Surrogate-model predictions

ML-estimated HSE06 hybrid DFT run on monoclinic HfO2 (space group No. 14), Y_Hf–Be_Hf (remark: shallow levels aren't counted) finished: Ec − ε(3−/−) = 3.77 eV